Values estimated by a neural network for real and hypothetical materials

Q: What does ML-r2SCAN give for a stack with a mixed oxide of strontium (50%) and indium (50%) between amorphous SiO2 and amorphous HfO2 (remark: a learned potential made the glass; this method failed a lab check; the HfO2 is largely crystalline)?
A: The threshold voltage shift is -0.78 V.

Q: What does ML-r2SCAN give for amorphous SiO2/HfO2 with an oxide layer of 75% Dy and 25% Sr (remark: a learned potential made the glass; this method failed a lab check; the HfO2 is largely crystalline)?
A: The threshold voltage shift is -0.62 V.

Task: estimate the ML-r2SCAN result for a stack with a mixed oxide of tantalum (75%) and indium (25%) between amorphous SiO2 and amorphous HfO2 (remark: a learned potential made the glass; this method failed a lab check; the HfO2 is largely crystalline).
Answer: threshold voltage shift -0.16 V

Task: estimate the ML-r2SCAN result for a stack with a mixed oxide of neodymium (75%) and barium (25%) between amorphous SiO2 and amorphous HfO2 (remark: a learned potential made the glass; this method failed a lab check; the HfO2 is largely crystalline).
Answer: threshold voltage shift -0.85 V

Task: estimate the ML-r2SCAN result for a stack with a mixed oxide of vanadium (75%) and rubidium (25%) between amorphous SiO2 and amorphous HfO2 (remark: a learned potential made the glass; this method failed a lab check; the HfO2 is largely crystalline).
Answer: threshold voltage shift -0.89 V

Q: What does ML-r2SCAN give for amorphous SiO2/HfO2 with an oxide layer of 50% Lu and 50% Mo (remark: a learned potential made the glass; this method failed a lab check; the HfO2 is largely crystalline)?
A: The threshold voltage shift is -0.12 V.

Task: estimate the ML-r2SCAN result for a stack with a mixed oxide of actinium (75%) and barium (25%) between amorphous SiO2 and amorphous HfO2 (remark: a learned potential made the glass; this method failed a lab check; the HfO2 is largely crystalline).
Answer: threshold voltage shift -0.83 V

Q: What does ML-r2SCAN give for SiO2/HfO2 (amorphous, oxide dipole layer with Rb/Pa = 50/50, Rb + Pa dose: 3.6×10¹⁴ atoms/cm²) (remark: a learned potential made the glass; this method failed a lab check; the HfO2 is largely crystalline)?
A: The threshold voltage shift is -0.96 V.